According to ML-r²SCAN+rVV10 with HSE06 band edges, Pm-3m AuZn(110) on P-1 In4Sn3O12(001) (remark: this method failed a lab check) has an electron barrier of -0.29 eV.